{"formula": "hexagonal Cu3NiSnSe6S", "sg": "P6_3/m", "xc": "ML-r2SCAN", "shear modulus [GPa]": 19}
{"formula": "rhombohedral Mg5Ni2Ir4Pd18", "sg": "R3", "xc": "ML-r2SCAN", "shear modulus [GPa]": 60}
{"formula": "tetragonal RbNaSr2Ru6As6", "sg": "P4mm", "xc": "ML-r2SCAN+rVV10", "shear modulus [GPa]": 30}
{"formula": "GdAs", "sg": "Fm-3m", "xc": "ML-r2SCAN", "shear modulus [GPa]": 55}
{"formula": "orthorhombic Cr15Ga2FeCuO41", "sg": "Cmmm", "xc": "ML-r2SCAN+U", "shear modulus [GPa]": 103}
{"formula": "orthorhombic Sr2Pd5As4", "sg": "Fmmm", "xc": "ML-r2SCAN", "shear modulus [GPa]": 25}
{"formula": "monoclinic Co3Ge2SbTe3", "sg": "C2/m", "xc": "ML-r2SCAN", "shear modulus [GPa]": 68}
{"formula": "monoclinic Ge3B2O9", "sg": "C2/m", "xc": "ML-r2SCAN", "shear modulus [GPa]": 107}
{"formula": "Te2MgS2", "sg": "C2/c", "xc": "ML-r2SCAN", "shear modulus [GPa]": 13}
{"formula": "Sr3V2TaO9", "sg": "P4/mmm", "xc": "ML-r2SCAN", "shear modulus [GPa]": 114}
{"formula": "cubic BaCo4Sb12", "sg": "Im-3", "xc": "ML-r2SCAN", "shear modulus [GPa]": 56}
{"formula": "monoclinic Mg6Fe5SnGe7", "sg": "P2_1", "xc": "ML-r2SCAN", "shear modulus [GPa]": 44}